ML-DFT (r2SCAN) predicts that Co3W on amorphous Al2O3 (remark: a learned potential made the glass; this method failed a lab check) has an eWF of 4.32 eV.

ML-DFT (r2SCAN) gives a film of Mo3Tc on a-ZrO2 (remark: a learned potential made the glass; this method failed a lab check) an eWF of 4.05 eV.